Calculated results with some random noise added

diamond, Ge_C substitutional defect and the Ge-on-C substitution side by side
functional: approximate HSE06
complex binding energy for total charge +1: -2.12 eV